Properties predicted by machine learning for materials that may not exist.

BaZn4S3 (space group No. 63) by ML-r²SCAN → energy separation ΔE to the next valence band 0.662 eV
Ba11AlSb9 (space group P63/mmc) by ML-r²SCAN+rVV10 → energy separation ΔE to the next valence band 0.003 eV
Rb4H2FCl (space group No. 38) by ML-r²SCAN+rVV10 → energy separation ΔE to the next valence band 0.187 eV
Fr2LiTlF6 (space group C2/m) by ML-r²SCAN → energy separation ΔE to the next valence band 0.006 eV
AcTh2TiN5 (space group No. 140) by ML-r²SCAN → energy separation ΔE to the next valence band 0.050 eV
PtAgF5 (space group No. 15) by ML-r²SCAN → energy separation ΔE to the next valence band 0.063 eV
Cs4NaReO6 (space group No. 12) by ML-r²SCAN → energy separation ΔE to the next valence band 0.004 eV
Rb2Zr3Tl4O9 (space group No. 71) by ML-r²SCAN → energy separation ΔE to the next valence band 0.164 eV
CdGa4As4Te (space group No. 160) by ML-r²SCAN+rVV10 → energy separation ΔE to the next valence band 0.000 eV
KVO3 (potassium metavanadate) (space group No. 2) by ML-r²SCAN → energy separation ΔE to the next valence band 0.012 eV
Be2ICl3 (space group Cm) by ML-r²SCAN+rVV10 → energy separation ΔE to the next valence band 0.129 eV
GeSiAs (space group R-3m) by ML-r²SCAN → energy separation ΔE to the next valence band 0.419 eV
H15C9Se3N7O2 (space group No. 14) by ML-r²SCAN+rVV10 → energy separation ΔE to the next valence band 0.001 eV
Fr2CsGdBr6 (space group Fm-3m) by ML-r²SCAN+rVV10 → energy separation ΔE to the next valence band 0.000 eV
B24H14 (space group No. 14) by ML-r²SCAN+rVV10 → energy separation ΔE to the next valence band 0.000 eV
NaHg2GaBr8 (space group P2/m) by ML-r²SCAN → energy separation ΔE to the next valence band 0.010 eV
Sr4GeAs4 (space group No. 137) by ML-r²SCAN+rVV10 → energy separation ΔE to the next valence band 0.001 eV
Sr12Ti3S5N18 (space group No. 8) by ML-r²SCAN → energy separation ΔE to the next valence band 0.026 eV
Rb2K2HgBi2 (space group No. 166) by ML-r²SCAN+rVV10 → energy separation ΔE to the next valence band 0.004 eV
Fr4RbBr5 (space group No. 71) by ML-r²SCAN+rVV10 → energy separation ΔE to the next valence band 0.001 eV
Ba3PbSe4 (space group Pmmm) by ML-r²SCAN+rVV10 → energy separation ΔE to the next valence band 0.436 eV
BaAg2HfS4 (space group I222) by ML-r²SCAN+rVV10 → energy separation ΔE to the next valence band 1.669 eV
Ca2SeS (space group P-4m2) by ML-r²SCAN+rVV10 → energy separation ΔE to the next valence band 0.005 eV
C7H19IBi2 (space group No. 4) by ML-r²SCAN+rVV10 → energy separation ΔE to the next valence band 0.001 eV
Sr2InTaO6 (space group No. 225) by ML-r²SCAN → energy separation ΔE to the next valence band 0.000 eV
Li6SnCl8 (space group Fm-3m) by ML-r²SCAN+rVV10 → energy separation ΔE to the next valence band 1.869 eV
CsBi(CO3)2 (space group No. 4) by ML-r²SCAN+rVV10 → energy separation ΔE to the next valence band 0.004 eV
RbZrOF3 (space group P42/n) by ML-r²SCAN → energy separation ΔE to the next valence band 0.000 eV
PbHfCl6 (space group No. 5) by ML-r²SCAN+rVV10 → energy separation ΔE to the next valence band 0.367 eV
C7H19IO2 (space group No. 4) by ML-r²SCAN+rVV10 → energy separation ΔE to the next valence band 0.001 eV
LiCN5H2 (space group No. 14) by ML-r²SCAN+rVV10 → energy separation ΔE to the next valence band 0.001 eV
Na3LiV2O7 (space group C2221) by ML-r²SCAN → energy separation ΔE to the next valence band 0.001 eV